Approximate values from a learned model for known or invented materials (not first-principles results)

We ran ML-r2SCAN on Gd2DyFe10Co2Si2B2 (Immm) and found that its (ρλ)_max (worst transport axis) is 33.2 ×10⁻¹⁶ Ω m². When Ca3Mg3Cu2 intermetallic (Fmm2) is calculated with ML-r2SCAN, the (ρλ)_max (worst transport axis) is 20.3 ×10⁻¹⁶ Ω m².